At the ML-r2SCAN level, AgGaS2 (R-3m, no. 166) shows a Tr(κ_L)/3 of the isotopically pure material at room temperature (BTE, r2SCAN functional) of 1.93 W/(m·K). At the ML-r2SCAN with HSE06's shift level, amorphous Al72Co19Si9 oxynitride with 36% N (remark: a learned potential made the glass; this method failed a lab check) shows a predicted Tauc band gap of 3.81 eV.